K2V(PO4)2 [P3m1] by ML-r2SCAN and HSE06 → vibrational part of the static dielectric constant 5.4
MgSiN2 (magnesium silicon nitride) [Pna21] by ML-r2SCAN → vibrational part of the static dielectric constant 4.15
NaInP2Se6 [Fdd2] by ML-r2SCAN and r2SCAN+rVV10 → vibrational part of the static dielectric constant 3.01
LiPO3 (lithium metaphosphate) [R3c] by ML-r2SCAN → vibrational part of the static dielectric constant 3.13
RuSiP3O11 [R-3c] by ML-r2SCAN and HSE06 → vibrational part of the static dielectric constant 2.42
Ag4HgGe2S7 [Cc] by ML-r2SCAN → vibrational part of the static dielectric constant 6.5
Ba4LiAl3Mo6S15 [P-1] by ML-r2SCAN → vibrational part of the static dielectric constant 6.9
GdSbO4 [I41/amd] by ML-r2SCAN → vibrational part of the static dielectric constant 7.0
NaNd3SnS7 [P63] by ML-r2SCAN → vibrational part of the static dielectric constant 9.2
CdCN2 (cadmium cyanamide) [R-3m] by ML-r2SCAN → vibrational part of the static dielectric constant 6.8
FrGdHgSe3 [P63] by ML-r2SCAN+rVV10 and HSE06 → vibrational part of the static dielectric constant 6.7
NaScS2 [R-3m] by ML-r2SCAN → vibrational part of the static dielectric constant 8.4